Does anyone have the ML-estimated electronic dielectric constant of F5 Na2 Yb1 handy?
It's 2.14.

Does anyone have the ML-estimated electronic dielectric constant of Cl1 N1 Sn1 handy?
It's 4.45.

Does anyone have the ML-estimated electronic dielectric constant of Dy2 Li1 Mg1 Rb1 S5 handy?
It's 4.43.